Approximate values: calculated results with some random noise added.

Modelling C at the B position complexed with Mg at the B position (CB–MgB) in hexagonal BN (remark: C_B–Mg_B(-2) has rearranged away from the named sites) with approximate r2SCAN meta-GGA, one finds that the Eb (positive = bound) for (C_B-Mg_B)^{-2} from C_B^{-1} + Mg_B^{-1} is about 0.47 eV.
[approximate PBE0] The Eb (positive = bound) for (Sc_Hf-Sn_Hf)^{-1} from Sc_Hf^{-1} + Sn_Hf^{0} for Sc at the Hf position complexed with Sn at the Hf position (ScHf–SnHf) in monoclinic HfO2 is about -0.21 eV.
Property: Eb (positive = bound) for Fermi energy at the conduction band edge; system: Ag at the Zn position complexed with S at the O position (AgZn–SO) in B4 OZn; approximate HSE06 hybrid DFT value: about 0.4 eV.
Method: approximate r2SCAN meta-GGA; property: Eb (positive = bound) for (B_N-Be_B)^{-1} from B_N^{0} + Be_B^{-1}; structure: antisite B on the N sublattice complexed with Be at the B position (BN–BeB) in hexagonal BN; value: 0.09 eV.
Property: Eb (positive = bound) for Fermi energy at the valence band edge; system: Al at the Zn position complexed with Li at the Zn position (AlZn–LiZn) in InGaZnO4 (indium gallium zinc oxide) (P2/m, chemically ordered alloy); approximate HSE06 hybrid DFT value: about -0.6 eV.
Using approximate r2SCAN meta-GGA, we find that the Eb (positive = bound) for (Be_Ga-O_As)^{-2} from Be_Ga^{-1} + O_As^{-1} for Be at the Ga position complexed with O at the As position (BeGa–OAs) in ZB AsGa (remark: the host may rearrange around Be_Ga–O_As(-2); the host may rearrange around O_As(-1)) is 0.44 eV.
The approximate r2SCAN meta-GGA data give the Eb (positive = bound) for (Ca_Al-Y_Al)^{-1} from Ca_Al^{-1} + Y_Al^{0} for Ca at the Al position complexed with Y at the Al position (CaAl–YAl) in sapphire (Al2O3) as about 0.1 eV.
The approximate HSE06 hybrid DFT functional places the Eb (positive = bound) for Fermi energy at the conduction band edge for F at the O position complexed with Mg at the Ga position (FO–MgGa) in β-Ga2O3 at about 0.60 eV.
The Eb (positive = bound) for (O_Se-V_W)^{-3} from O_Se^{0} + V_W^{-3} for O at the Se position complexed with a W-site vacancy (OSe–VW) in 2H-Se2W, according to approximate HSE06 hybrid DFT, is 0.86 eV.
Density functional theory with approximate HSE06 hybrid DFT puts the Eb (positive = bound) for (Si_Al-V_O)^{+2} from Si_Al^{+1} + V_O^{+1} for Si at the Al position complexed with an O-site vacancy (SiAl–VO) in α-Al2O3 (remark: Si_Al–v_O can rearrange into a lower defect) at about -0.22 eV.
In the approximate HSE06 hybrid DFT description of a B-site vacancy complexed with H in an interstitial position (V_B–H_i) in BN (F-43m), the Eb (positive = bound) for (V_B-H_i)^{+1} from V_B^{0} + H_i^{+1} is about 3.58 eV.
